Surrogate-model predictions

Formula & Theory & Remark & Result \\
\hline
MoSi-terminated A15-structured Mo$_3$Si (001)/Zn (0001) interface & ML-r2SCAN+rVV10 & this method has passed no lab check, and failed one on pairs that react & interfacial cleavage energy 2.5 J m-2 \\
cubic Y$_3$Al$_5$O$_{12}$ (110) with a cubic HoRh (110) overlayer & ML-r2SCAN+rVV10 & this method failed a lab check: work of separation & work of separation (WoS) 2.3 J m-2 \\
hexagonal BeO (0001)A with a cubic NbRh$_3$ (111) overlayer & ML-r2SCAN+rVV10 & this method failed a lab check: work of separation & work of separation (WoS) 2.4 J m-2 \\
Cu(111) on Ca-ended CaTiO3(010) (orthorhombic perovskite structure) & ML-r2SCAN+rVV10 & this method failed a lab check: a work of adhesion's change between two substrates & interfacial cleavage energy 0.9 J m-2 \\
orthorhombic SrHfO$_3$ (010) with a cubic Cu$_3$TaTe$_4$ (100) overlayer & ML-r2SCAN+rVV10 & - & work of separation (WoS) 0.9 J m-2 \\
tetragonal MnPt (001) with a tetragonal Ni$_3$P (110) overlayer & ML-r2SCAN+rVV10 & - & work of separation (WoS) 3.4 J m-2 \\
cubic ZnSe (110) with a hexagonal PtSn (10$\bar{1}$0) overlayer & ML-r2SCAN+rVV10 & this method failed a lab check: work of separation & work of separation (WoS) 1 J m-2 \\
hexagonal V$_2$AlC (0001) with a cubic CoSi$_2$ (111) overlayer & ML-r2SCAN+rVV10 & - & work of separation (WoS) 4.5 J m-2 \\
cubic BP (110) with a monoclinic Lu$_2$Si$_2$O$_7$ (110) overlayer & ML-r2SCAN+rVV10 & - & work of separation (WoS) 0.8 J m-2 \\
rhombohedral Sr$_3$P$_2$O$_8$ (0001) with a cubic Rh (111) overlayer & ML-r2SCAN+rVV10 & this method failed a lab check: work of separation & work of separation (WoS) 0.7 J m-2 \\
cubic KMgF$_3$ (100) with an orthorhombic Ag$_2$SO$_4$ (011) overlayer & ML-r2SCAN+rVV10 & - & work of separation (WoS) 0.7 J m-2 \\
cubic CoAl (111) with a cubic Mo (110) overlayer & ML-r2SCAN+rVV10 & - & work of separation (WoS) 5 J m-2 \\